Properties predicted by machine learning for real and hypothetical materials (not simulated directly):

We ran an ML model of the study of a defect (r2SCAN+rVV10, against HSE06's band edges) on F substituting for Se in Zn<sub>2</sub>CdSe<sub>3</sub> (Cc, #9) (remark: further charges may be stable) and found that its defect's formation energy in mid-gap, under the growth that favours it is 1.01 eV. We ran ML-r2SCAN+U on TlTi<sub>2</sub>P<sub>2</sub>BrO<sub>12</sub> (R-3c, #167) and found that its shear modulus is 42.7 GPa. We ran ML-r²SCAN on largely disordered BeRh on amorphous Al2O3 (remark: a learned potential made the glass) and found that its unrelaxed work of separation is 2.56 J/m². We ran ML-HSE06 with spin–orbit coupling on Al<sub>0.5625</sub>Ga<sub>0.4375</sub>As<sub>0.4375</sub>Sb<sub>0.5625</sub>/GaP grown on InP(001) (remark: this method failed a lab check) and found that its hole barrier from the first layer into the second is 0.26 eV. We ran ML-r²SCAN on the AlRh(110) surface (Pm-3m, #221) and found that its work function is 4.95 eV. We ran ML-r²SCAN on Au<sub>7</sub>Rh<sub>4</sub>NiMg<sub>12</sub> (P6<sub>3</sub>mc, #186) and found that its shear modulus is 37.7 GPa. When the WInYBaO<sub>6</sub>(11-20) surface (R3m, #160) is calculated with ML-r²SCAN, the surface energy is 0.71 J/m2. When BGa3N4 (P-43m) is calculated with ML-r2SCAN+rVV10, the shear modulus is 138 GPa. When IrAu<sub>2</sub> (I4<sub>1</sub>/amd, #141) is calculated with ML-r²SCAN, the bulk modulus is 202 GPa. We ran ML-r2SCAN+rVV10 on CdCr<sub>6</sub>TlSb<sub>2</sub>Se<sub>8</sub> (P4/nmm, #129) and found that its plasma frequency is 2.37 eV. When amorphous 36SrO-31.5SiO<sub>2</sub>-12.4Al<sub>2</sub>O<sub>3</sub>-20.2CaO (mol%) is calculated with ML-r2SCAN+rVV10 (remark: a learned potential made the glass), the density is 3.40 g/cm³. We ran ML-r2SCAN+rVV10 on C<sub>5</sub>H<sub>8</sub>N<sub>4</sub>InSe (P2<sub>1</sub>/c, #14) and found that its formation energy is -0.07 eV/atom.